Task: estimate the ML-r2SCAN result for Cr6AuIn (P4/mmm).
Answer: energy of formation 0.08 eV/atom